C12H20O4 (P2_1); ML-r2SCAN meta-GGA; estimated band gap: 5.37 eV
Hf2ZrCo3 (Cmm2); ML-r2SCAN meta-GGA; estimated band gap: 0.00 eV
junction between In0.375Ga0.625As0.8125Sb0.1875 and InGaAs (In content 25%) on a (110) InP substrate; ML-HSE06 with spin–orbit coupling (remark: this method failed a lab check); conduction band lineup (In0.25Ga0.75As measured from In0.375Ga0.625As0.8125Sb0.1875): -0.13 eV
RbNaNiAs2 (R-3c); ML-GW (G₀W₀@r2SCAN); estimated band gap: 0.88 eV
Ca2Te3Mo3F18 (P1); ML-HSE06 hybrid DFT; estimated band gap: 2.12 eV
amorphous In0.49Hf0.44Sn0.07O1.75; ML-r2SCAN+rVV10 (remark: a learned potential made the glass); energy of formation: -2.68 eV atom⁻¹
NbRh3/AlP(001) metal-semiconductor junction; ML-r2SCAN meta-GGA; specific interfacial energy: 0.47 J/m^2
amorphous Te0.57Ge0.35Ga0.08; an ML model of a learned potential; ρ: 5.35 g/cm³
LaNi2GaAl (P4/nmm); ML-r2SCAN meta-GGA; ħω_p: 4.19 eV
Y2ScMn6Al7 (Imm2); ML-r2SCAN meta-GGA; ħω_p: 1.69 eV
(11-20) Cd3SeS2 surface (P3m1); ML-r2SCAN+rVV10; E_vac − E_VBM: 6.10 eV
pyrochlore neodymium zirconium oxide; ML-r2SCAN, quasi-harmonic to first order; r²SCAN orientation-averaged coefficient of linear thermal expansion at 300 K: 10.8 ppm/K
(103) Cd2TiO4 surface (P4_322); ML-r2SCAN+rVV10; specific surface energy: 1.26 J/m^2
InHfNbO6 (P-31c), Nb migration by the vacancy mechanism, charge: 2, path: the easiest; ML-r2SCAN on a learned potential's paths; migration energy barrier: 2.95 eV
half-Heusler ZrRhSb, W dopant on a Sb site (W_Sb); ML-r2SCAN with HSE06 band edges (remark: further charges may be stable); acceptor ionization energy (0/−1): 0.73 eV
RaYNiTe2Se (Cmcm); ML-HSE06 hybrid DFT; estimated band gap: 1.00 eV